Machine-learning estimates, not calculations

{"compound": "HfGe2(001) on a ScSe(100) substrate", "method": "ML-r²SCAN+rVV10", "work of separation (WoS) [J m-2]": 1.76}
{"compound": "NbP(101) on an As2Te3(201) substrate", "method": "ML-r²SCAN+rVV10", "remark": "this method failed a lab check: work of separation", "work of separation (WoS) [J m-2]": 1.25}
{"compound": "R-3m Ba2NF(0001) on F-43m AlAs(111)A", "method": "ML-r²SCAN+rVV10", "work of separation (WoS) [J m-2]": 1.27}
{"compound": "GdTaO4(11-1) on a Ba2ZrS4(001) substrate", "method": "ML-r²SCAN+rVV10", "work of separation (WoS) [J m-2]": 0.63}
{"compound": "Pnma Pt2Ge3(100) on R-3m Pt2Te3(0001)", "method": "ML-r²SCAN+rVV10", "work of separation (WoS) [J m-2]": 1.13}
{"compound": "fcc Co(100) on a TiN(100) substrate", "method": "ML-r²SCAN+rVV10", "work of separation (WoS) [J m-2]": 2.64}
{"compound": "Pm-3m Sc3InN(100) on Cmcm TiSi2(010)", "method": "ML-r²SCAN+rVV10", "work of separation (WoS) [J m-2]": 2.81}
{"compound": "P6/mmm YB2(10-11) on Fm-3m Ar(100)", "method": "ML-r²SCAN+rVV10", "remark": "this method failed a lab check: work of separation", "work of separation (WoS) [J m-2]": 0.22}
{"compound": "Tl(0001)/LaPO4(010) (monazite type)", "method": "ML-r²SCAN+rVV10", "remark": "this method failed a lab check: a work of adhesion's change between two substrates", "interfacial cleavage energy [J m-2]": 0.39}
{"compound": "Au(111) on a NbRuSb(110) substrate", "method": "ML-r²SCAN+rVV10", "remark": "this method failed a lab check: work of separation", "work of separation (WoS) [J m-2]": 2.45}
{"compound": "Mo(110)/WB(110) (α-MoB type)", "method": "ML-r²SCAN+rVV10", "remark": "this method has passed no lab check, and failed one on pairs that react", "interfacial cleavage energy [J m-2]": 4.61}
{"compound": "Ta(110) on Sr-ended SrSnO3(010) (orthorhombic perovskite structure)", "method": "ML-r²SCAN+rVV10", "remark": "this method failed a lab check: a work of adhesion's change between two substrates", "interfacial cleavage energy [J m-2]": 1.61}
{"compound": "Mo(110) on a NaBr(100) substrate", "method": "ML-r²SCAN+rVV10", "remark": "this method failed a lab check: work of separation", "work of separation (WoS) [J m-2]": 0.48}
{"compound": "MnF2(100) on an AlP(110) substrate", "method": "ML-r²SCAN+rVV10", "work of separation (WoS) [J m-2]": 1.09}
{"compound": "I4/mmm HfH2(112) on P-3m1 La2O3(0001)", "method": "ML-r²SCAN+rVV10", "remark": "this method failed a lab check: work of separation", "work of separation (WoS) [J m-2]": 1.74}
{"compound": "InF3(01-12) on a monoclinic Ga2O3(100) substrate", "method": "ML-r²SCAN+rVV10", "work of separation (WoS) [J m-2]": 0.61}
{"compound": "Fm-3m La(100) on Pa-3 PdAs2(100)", "method": "ML-r²SCAN+rVV10", "work of separation (WoS) [J m-2]": 2.78}
{"compound": "P42/mnm RuO2(100) on Fd-3m LiGa(110)", "method": "ML-r²SCAN+rVV10", "work of separation (WoS) [J m-2]": 2.65}
{"compound": "cubic PbTiO3(100) on a MnSe(100) substrate", "method": "ML-r²SCAN+rVV10", "work of separation (WoS) [J m-2]": 1.29}
{"compound": "VTc(111) on a Ba2ZrS4(001) substrate", "method": "ML-r²SCAN+rVV10", "remark": "this method failed a lab check: work of separation", "work of separation (WoS) [J m-2]": 1.74}
{"compound": "Ba2Nb5O9(001) on a Ge(111) substrate", "method": "ML-r²SCAN+rVV10", "remark": "this method failed a lab check: work of separation", "work of separation (WoS) [J m-2]": 1.42}
{"compound": "PtAl(111) on a CoAl2O4(111) substrate", "method": "ML-r²SCAN+rVV10", "remark": "this method failed a lab check: work of separation", "work of separation (WoS) [J m-2]": 2.12}
{"compound": "CrB(111) on a Nb3B2(110) substrate", "method": "ML-r²SCAN+rVV10", "work of separation (WoS) [J m-2]": 4.77}
{"compound": "K2PtCl6(110) on a LiZnN(110) substrate", "method": "ML-r²SCAN+rVV10", "work of separation (WoS) [J m-2]": 0.69}
{"compound": "Sr4P2O(001) on a Rb2PtCl6(100) substrate", "method": "ML-r²SCAN+rVV10", "work of separation (WoS) [J m-2]": 0.5}
{"compound": "Pm-3m ScAl3(100) on I4/mmm Sr3Ti2O7(001)", "method": "ML-r²SCAN+rVV10", "remark": "this method failed a lab check: work of separation", "work of separation (WoS) [J m-2]": 1.92}
{"compound": "tetragonal MoO2(001) on an OsSi(100) substrate", "method": "ML-r²SCAN+rVV10", "remark": "this method failed a lab check: work of separation", "work of separation (WoS) [J m-2]": 3.06}
{"compound": "Ir(100) on a Zr3Te(110) substrate", "method": "ML-r²SCAN+rVV10", "work of separation (WoS) [J m-2]": 6.35}
{"compound": "Cu(111)/Li2O(111) (antifluorite type)", "method": "ML-r²SCAN+rVV10", "remark": "this method failed a lab check: a work of adhesion's change between two substrates", "interfacial cleavage energy [J m-2]": 0.63}
{"compound": "Ba3As2O8(01-12) on a MgWO4(010) substrate", "method": "ML-r²SCAN+rVV10", "work of separation (WoS) [J m-2]": 0.69}
{"compound": "Co2MnAl(110) on a Nb2GaC(0001) substrate", "method": "ML-r²SCAN+rVV10", "work of separation (WoS) [J m-2]": 4.76}
{"compound": "Pt3Ge2(100) on an YAg(100) substrate", "method": "ML-r²SCAN+rVV10", "work of separation (WoS) [J m-2]": 5}